Q: What does ML-r2SCAN give for the (12-2) face of monoclinic La4IrPS2 (P2/m)?
A: The surface energy γ is 0.7 J/m^2.

Task: estimate the ML-r2SCAN+rVV10 result for orthorhombic Ga5As3S3 (Pmm2).
Answer: formation enthalpy -0.6 eV atom⁻¹

Task: estimate the ML-r2SCAN+U result for MnAlGa3O7 (Cmme).
Answer: formation enthalpy -2.4 eV atom⁻¹

Task: estimate the ML-r2SCAN+rVV10 result for amorphous Si59Cu41 at 1.956 g/cm³ (remark: a learned potential made the glass).
Answer: formation energy 0.3 eV atom⁻¹

Q: What does ML-r2SCAN give for the (100) face of tetragonal Y5Co3 (I4/mcm)?
A: The E_vac − E_F is 2.9 eV.

Q: What does ML-r2SCAN+rVV10 with HSE06 band edges give for Ca on O's site in Au2O(SeO3)2 (Pba2) (remark: further charges may be stable)?
A: The (1+/0) charge transition level above the VBM is 1.6 eV.

Task: estimate the ML-r2SCAN+rVV10 with HSE06 band edges result for the V6Si5(010)/MgO(100) interface, lattice match 2 (remark: this method failed a lab check).
Answer: barrier height Φ_Bn 3.0 eV

Task: estimate the ML-r2SCAN result for LaInTeO6 (P-31c).
Answer: static k value 14

Task: estimate the ML-r2SCAN+rVV10 result for the (001) face of monoclinic CsSrGe3Br15 (C2/m).
Answer: ionization energy 7.3 eV

Task: estimate the ML model of a learned potential result for amorphous Ga40Sb17Sc7Se36.
Answer: mass density (ρ) 4.9 g/cc

Q: What does ML-r2SCAN give for the (012) surface of Zr3C2 (Fddd)?
A: The meta-GGA (r2SCAN) adsorption energy for *N is -3.6 eV.

Q: What does ML-r2SCAN+rVV10 with HSE06 band edges give for a LaAsTe(001)/Ge(110) stack, lattice match 2?
A: The valence band discontinuity ΔE_v (positive if higher in LaAsTe) is -0.4 eV.